These calculated values have been blurred a little, so none is exact

When a carbon–strontium defect pair (C_O–Sr_Hf) in ferroelectric orthorhombic HfO2 is calculated with approximate HSE06 hybrid DFT (remark: C_O–Sr_Hf(+4) has rearranged away from the named sites; C_O–Sr_Hf(+4) may not be converged), the transition level ε(1+/4+) measured from the VBM is 3.06 eV.